Mn3TiLu4O10 (No. 1), v_{O}× defect, O-rich / ML-r2SCAN meta-GGA / energy of formation 5.82 eV